At the ML-HSE06+SOC level, the HgMgTe (Hg content 18.75%)–CdMgTe (Cd content 75%) heterointerface, pseudomorphic on CdTe(001) (remark: this method failed a lab check) shows a hole barrier from the first layer into the second of -0.24 eV.
At the ML-HSE06+SOC level, the InGaP (In content 87.5%)–ZnCdS (Zn content 18.75%) heterointerface, pseudomorphic on GaSb(001) (remark: this method failed a lab check) shows a hole barrier from the first layer into the second of 0.82 eV.
At the ML model of the study of adsorption in HSE06 (starting from r2SCAN's structures) level, a (301) slab of BiSb₂AsO₆ in P1̄ shows an adsorption energy of O by HSE06 of 2.58 eV.
At the ML-r2SCAN with HSE06 band edges level, ZrOs₂/β-Ga₂O₃(001) (remark: this method failed a lab check) shows an electron barrier of 0.05 eV.
According to ML-r2SCAN, PdBi in Cmcm has a bulk modulus of 101 GPa.
According to ML-r2SCAN with hybrid band edges, the 4H-SiC–Tb₀.₆Y₀.₄O₁.₅ interface (remark: a learned potential made the glass; this method failed a lab check; 4f levels left out) has an electron barrier of -0.21 eV.
According to ML-r2SCAN+rVV10, Hf₆Ta₂Te₂Au₃S₂₀ in Cmcm has a bulk modulus of 40.8 GPa.
According to ML-r2SCAN+rVV10, a neutral missing oxygen atom (VO) in YC₄O₅N in C2/c (O-rich limit) has a defect formation energy of 3.99 eV.
According to ML-HSE06, LaCu₂F₆ in C2/m has an estimated band gap of 0.00 eV.
At the ML-r2SCAN level, SrCeO₃ in R3̄ (remark: without LO-TO splitting) shows a top optical phonon of 570 cm⁻¹.
According to ML-HSE06, Cs₃Ir₂H₉ in P6₃/mmc has an electronic permittivity of 3.09.
At the ML-r2SCAN+rVV10 level, a film of chromium(III) chloride (0001) (R3̄) on boron subarsenide (0001) (R3̄m) (remark: this method failed a lab check) shows a work of separation of 0.39 J/m².